Neural-network predictions for real and hypothetical materials.

ML-r2SCAN meta-GGA gives InNbO3(100) (Pca2_1) (from the bulk band edges) a valence band maximum below the vacuum level of 4.8 eV.
ML-HSE06 hybrid DFT gives a (100) slab of MgInO(PO4) (P-1) (from the bulk band edges) a valence band maximum below the vacuum level of 8.4 eV.
ML-HSE06 hybrid DFT gives Ga4Ag6S3O6(111) (Pn-3m) (from the bulk band edges) a valence band maximum below the vacuum level of 6.3 eV.
ML-r2SCAN+rVV10 predicts that Sc2TeSe2(010) (Immm) (from the bulk band edges) has a valence band maximum below the vacuum level of 5.4 eV.
ML-HSE06 hybrid DFT gives double perovskite Sc2NiMnO6(111) (from the bulk band edges) a valence band maximum below the vacuum level of 7.4 eV.
ML-HSE06 hybrid DFT predicts that the (111) surface of GeSe3S (P21) (from the bulk band edges) has a valence band maximum below the vacuum level of 6.1 eV.
ML-HSE06 hybrid DFT predicts that the (10-10) surface of K2TaF6 (P-3m1) (from the bulk band edges) has a valence band maximum below the vacuum level of 3.2 eV.
ML-r2SCAN+U predicts that La4MoW7O24(11-1) (C2/m) (from the bulk band edges) has a valence band maximum below the vacuum level of 4.9 eV.
ML-HSE06 hybrid DFT gives Li2SeN4·H2N(001) (P2_1) (from the bulk band edges) a valence band maximum below the vacuum level of 6.6 eV.
ML-HSE06 hybrid DFT predicts that Cd2CoO4(311) (Fd-3m) (from the bulk band edges) has a valence band maximum below the vacuum level of 6.7 eV.
ML-HSE06 hybrid DFT gives ZnAg9Bi2Cl3F14(011) (P2_1/c) (from the bulk band edges) a valence band maximum below the vacuum level of 7.1 eV.
ML-r2SCAN meta-GGA gives KY(SO3)2(01-12) (R3m) (from the bulk band edges) a valence band maximum below the vacuum level of 6.3 eV.
ML-HSE06 hybrid DFT gives the (120) surface of GeO (Pca21) (from the bulk band edges) a valence band maximum below the vacuum level of 5.4 eV.
ML-r2SCAN+U predicts that the (103) surface of Ba2CoSc3O8 (P4/mmm) (from the bulk band edges) has a valence band maximum below the vacuum level of 4.8 eV.
ML-HSE06 hybrid DFT gives Fr2LiLaI6(211) (Fm-3m) (from the bulk band edges) a valence band maximum below the vacuum level of 6.7 eV.
ML-HSE06 hybrid DFT predicts that Sn6Ge(211) (P4_2/ncm) (from the bulk band edges) has a valence band maximum below the vacuum level of 4.7 eV.
ML-HSE06 hybrid DFT predicts that ordered In0.5Al0.5Te(001) (I-42d) (from the bulk band edges) has a valence band maximum below the vacuum level of 5.2 eV.
ML-r2SCAN meta-GGA predicts that the (11-2) surface of Sr2Cu2ZrSe5 (Cc) (from the bulk band edges) has a valence band maximum below the vacuum level of 4.5 eV.
ML-HSE06 hybrid DFT gives FrLi3Cl4(101) (Cmcm) (from the bulk band edges) a valence band maximum below the vacuum level of 7.6 eV.
ML-HSE06 hybrid DFT gives La2GdF9(11-1) (C2) (from the bulk band edges) a valence band maximum below the vacuum level of 10.0 eV.
ML-r2SCAN meta-GGA gives V2B5(102) (P2_1) (from the bulk band edges) a valence band maximum below the vacuum level of 5.0 eV.
ML-HSE06 hybrid DFT predicts that the (203) surface of TcAlSi (P4/nmm) (from the bulk band edges) has a valence band maximum below the vacuum level of 4.5 eV.
ML-HSE06 hybrid DFT predicts that the (110) surface of Ca3Y2S6 (Fm-3m) (from the bulk band edges) has a valence band maximum below the vacuum level of 5.8 eV.
ML-r2SCAN+rVV10 predicts that NaFeS2(102) (I-42d) (from the bulk band edges) has a valence band maximum below the vacuum level of 5.9 eV.
ML-HSE06 hybrid DFT gives the (001) surface of Ca3Mn3Al6Cu2O21 (C2/c) (from the bulk band edges) a valence band maximum below the vacuum level of 6.9 eV.
ML-HSE06 hybrid DFT predicts that LiMnP(01-111) (R-3m) (from the bulk band edges) has a valence band maximum below the vacuum level of 4.2 eV.
ML-r2SCAN+rVV10 predicts that the (100) surface of Mg3CdO4 (P-43m) (from the bulk band edges) has a valence band maximum below the vacuum level of 5.5 eV.
ML-r2SCAN meta-GGA predicts that CuZn2AlSe4(001) (I-42m) (from the bulk band edges) has a valence band maximum below the vacuum level of 5.1 eV.
ML-r2SCAN meta-GGA predicts that CaYAlHfO6(010) (P-1) (from the bulk band edges) has a valence band maximum below the vacuum level of 6.8 eV.
ML-HSE06 hybrid DFT predicts that CdGeSbP(13-1) (Cc) (from the bulk band edges) has a valence band maximum below the vacuum level of 4.9 eV.
ML-HSE06 hybrid DFT predicts that CdGa2GeAs4(001) (I-42m) (from the bulk band edges) has a valence band maximum below the vacuum level of 5.0 eV.
ML-HSE06 hybrid DFT gives C12H6Li2O4(120) (P2_1/c) (from the bulk band edges) a valence band maximum below the vacuum level of 6.1 eV.